| Formula | Method | Remark | per-atom formation energy [eV per atom] |
|---|---|---|---|
| a-AsSbSeS (atomic ratio As:Sb:Se:S = 39:7:28:26) | ML-r2SCAN+D3 | a learned potential made the glass | -0.05 |
| a-Si–Ti–O–N (26.6 at.% Si, 7.9 at.% Ti, 58.3 at.% O and 7.2 at.% N) | ML-DFT (r2SCAN) | a learned potential made the glass | -2.70 |
| a-Al–Mg–Si–O (26.7 at.% Al, 9.9 at.% Mg, 4.5 at.% Si and 58.9 at.% O) | ML-DFT (r2SCAN) | a learned potential made the glass | -3.05 |
| a-La–Si–Al–O–N (16.5 at.% La, 15.3 at.% Si, 7.5 at.% Al, 48.5 at.% O and 12.1 at.% N) | ML-DFT (r2SCAN) | a learned potential made the glass | -2.93 |